Predictions of a model fitted to DFT for real and hypothetical materials (not simulated directly).

At the ML-r2SCAN level, a (11-26) slab of Sc5Hf2V3Os10 (R-3m) shows a WF of 3.8 eV.
According to ML-DD-RSH-CAM, Mn_{Pb} in PbMn2F6 (P-31m) (remark: further charges may be stable) has an acceptor ionization energy (0/1-) of 5.4 eV.
According to ML-PBEsol, a (0001) slab of BaBiRuO6 (P312) has an ionization energy of 3.8 eV.
At the ML model of the study of a defect (r²SCAN, against HSE06's band edges) level, interstitial Na in BeSiAs2 (P21) (remark: further charges may be stable) shows a formation energy of the defect with the Fermi level at mid-gap, under growth conditions that favour it of 2.0 eV.
According to ML-r²SCAN+rVV10 with HSE06 band edges, an Y(0001) contact to 1L-PtSe2 (remark: this method failed a lab check) has an electron injection barrier of 1.2 eV.
At the ML-r²SCAN+rVV10 level, C12H6CaF2N2O4 (C2/c) shows a valence-band hole effective mass of 10 m_e.
At the ML-r²SCAN+rVV10 with HSE06 band edges level, Fm-3m ZrN(100) deposited on I4/mmm RbAgO(110) (remark: this method failed a lab check) shows an electron injection barrier of 0.2 eV.
According to ML-r2SCAN, Na10CuSn12 (I-43m) has an effective mass of electrons of 0.5 m_e.
According to ML-r²SCAN+rVV10, Co3Be2P2 (F-43m) has a shear modulus of 94 GPa.
According to ML-r2SCAN, BaCdSiTe4 (Cm) has an ε∞ of 7.1.
At the ML-HSE06 with spin-orbit coupling where it matters, averaged at 300 K level, SrHfSnS4 (Pnma) shows a HSE06 mean hole effective mass mh* of 0.6 m_e.
At the ML-r2SCAN level, a (131) slab of Hf3GeSi (Cmmm) shows a WF of 3.9 eV.